Approximate values from a learned model for possibly hypothetical materials.

Q: What does ML-r²SCAN+rVV10 give for a-Al0.45Si0.44B0.11O1.72 (remark: a learned potential made the glass)?
A: The formation energy E_f is -3.0 eV/atom.

Q: What does ML-HSE06 give for a-SiO₂-Ta₂O₅-Al₂O₃ (molar ratio 66.7:30.7:2.7) (remark: a learned potential made the glass)?
A: The estimated band gap including tail states is 5.0 eV.